ML-DFT-r2SCAN predicts that a film of Pb on SiO2 (remark: a learned potential made the glass) has an unrelaxed W_sep of 0.04 J m-2.

ML-DFT-HSE06 gives an arsenic-on-aluminum antisite defect (AsAl) in famatinite AlGa3As4 (remark: further charges may be stable) a trap level Et − Ev (0/-) of 1.83 eV.

ML-RPBE predicts that the RuCo2Dy5 (100) surface in I4/mcm has a carbon adsorption energy calculated with the RPBE functional of 1.56 eV.

ML-DFT-r2SCAN gives RhCuLi2O4 in C2/m a formation enthalpy of -1.38 eV per atom.

ML-HSE06 with spin–orbit coupling gives Hg0.5Zn0.5S/Ge on In0.25Al0.75P(110) (remark: this method failed a lab check) an Ev(Hg0.5Zn0.5S) - Ev(Ge) of -1.53 eV.

ML-r2SCAN+rVV10 with HSE06 band edges predicts that the CuZn(110)/LiCl(110) (rock salt structure) interface has a Schottky barrier height for electrons of 4.11 eV.

ML-DFT-r2SCAN gives a film of ZrSc on HfSiO4 (remark: a learned potential made the glass) an unrelaxed W_sep of 3.26 J m-2.

ML-DFT-r2SCAN gives TiScY2O5N in P1 a B0 of 171 GPa.